Read every value below as a machine-learned estimate of what the stated method would give, not as a calculation or measurement. Some random noise has been added.

Our ML-estimated HSE06 estimate of the cluster binding energy (isolated neutral vacancy and dopants minus the neutral cluster) for a complex of one vacancy and two N and one In on adjoining lattice sites in Ge is 4.2 eV.
For a system consisting of amorphous Al2Si2O7 on Ge(001) with an interstitial Hf atom at the interface (remark: an idealized interface; a learned potential made the glass), the ML-estimated r2SCAN solute segregation energy (energy with the dopant at its preferred interface site less that with it in the semiconductor) is -4.7 eV.
System: Pt substituting for Hf with interstitial Pd as its nearest neighbour in hafnon, HfSiO4; functional: ML-estimated HSE06; neutral binding energy (referenced to the two isolated neutral defects, positive if pairing is favoured): 6.5 eV.
The ML-estimated HSE06 number for the complex binding energy (sum of the two neutral formation energies minus that of the neutral pair) of a defect pair in wurtzite GaN with one Nb atom in an interstitial position next to O substituting for N is 0.29 eV.
The entry for the Co interstitial and the Nb_Ge substitutional defect in adjacent positions in the germanium lattice records the ML-estimated HSE06 complex binding energy (sum of the two neutral formation energies minus that of the neutral pair) as about 1.1 eV.
We report the ML-estimated r2SCAN segregation energy (negative when the best interface site is more stable than a site inside the semiconductor) for a single Na interstitial located at the SiGe(001)/Rh2Si boundary (remark: an idealized interface) as -2.1 eV.
The value we adopt for the ML-estimated HSE06 binding energy (neutral pair relative to its separate neutral parts, positive if bound) of wurtzite AlN with the Br-on-N substitution sitting right next to one Sb atom in place of a host Al atom is -0.2 eV.
Here the defect binding energy (pair and separate parts all uncharged, positive means bound) for an extra Fe atom between lattice sites with the Fe_i defect as its nearest neighbour in silicon is given by ML-estimated HSE06 as 1.33 eV.
The ML-estimated r2SCAN functional places the bulk-to-interface transfer energy (dopant energy at the best interface site minus that in the semiconductor) for substitutional Sb on the Si site at the junction of Mo3Ge and Si(111) (remark: an idealized interface) at about -0.7 eV.
In this work, the pair binding energy (energy of the isolated neutral defects minus that of the neutral pair) for the first-neighbour pair formed by the W_Al substitutional defect and the In_Al substitutional defect in zinc-blende AlAs at the ML-estimated HSE06 level is 0.9 eV.
Based on ML-estimated r2SCAN+rVV10, the work of separation (relaxed separated slabs minus the joined interface, per unit area, with the impurity on its preferred side) for the interface between In(101) and TiO2-ended cubic perovskite-type SrTiO3(001) containing O at 1.12 monolayer coverage (remark: this method failed a lab check: a work of adhesion's change between two substrates) is estimated at 1.88 J/m².
Entry for a vacant Si site directly beside Fe occupying one Si site in HfSiO4 (I41/amd): ML-estimated HSE06 neutral binding energy (referenced to the two isolated neutral defects, positive if pairing is favoured) = 0.6 eV.
For a system consisting of Ga at a site normally held by Si in the interfacial region of NbNi3/SiGe(001) (remark: an idealized interface), the ML-estimated r2SCAN interface segregation energy (referenced to the dopant inside the semiconductor, negative if the best interface site attracts it) is -0.7 eV.
Method: ML-estimated r2SCAN; property: impurity-modified work of separation; structure: Sn(100) on VN(001) (rock salt structure) with Si at a coverage of 1.12 ML between them (remark: not checked against measurements); value: 0.8 J/m².
The entry for the first-neighbour pair formed by Au at a site normally held by B and the Mn interstitial in cubic BN records the ML-estimated HSE06 neutral-state binding energy as 4.1 eV.
The table lists the ML-estimated r2SCAN relaxed interfacial work of separation for the Bi(0001)/calcium hexaboride-type YB6(111) junction incorporating Cl at an areal density of 8.7 nm^-2 (remark: not checked against measurements) as 0.1 J/m².
For 3C-SiC with P substituting for C sitting right next to Ag at an interstitial site (remark: all defects neutral), the binding energy expected from ML-estimated HSE06 is 1.0 eV.
